Values estimated by a neural network for materials that may not exist (not calculations).

## YAg2Zn4 [I4/mmm]
ML-r2SCAN meta-GGA results
B0: 95 GPa

## uranium vanadium carbide (UVC2) [Pnma], (102) facet
ML-r2SCAN meta-GGA results
vacuum work function: 2.89 eV

## zinc scandium vanadium sulfide (ZnSc2VS6) [P1]
ML-HSE06 hybrid DFT results
predicted VBM–CBM gap: 1.53 eV

## A15 W, dilute-limit Ca incorporation
ML-r2SCAN meta-GGA results
solution energy relative to the elemental solute: 4.30 eV

## GeSi2Se6 [C2/c]
ML-r2SCAN meta-GGA results
formation energy per atom: -0.40 eV atom⁻¹

## SrMgNb2H6C3 [P2_1/c]
ML-r2SCAN meta-GGA results
B0: 67 GPa

## NbS2/monolayer α-In2Se3 (tetrahedral In down) junction
ML-r2SCAN+rVV10 results
unrelaxed work of separation W_sep: 0.26 J m⁻²

## monolayer PtS2 on Rh(110)
ML-r2SCAN+rVV10 results
unrelaxed work of separation W_sep: 2.28 J m⁻²